A fitted model's guesses for possibly hypothetical materials

Q: What does ML-r2SCAN meta-GGA give for orthorhombic ordered Li₂Nd₂Si₁.₅Ge₁.₅ (Cmcm)?
A: The formation energy is -0.7 eV per atom.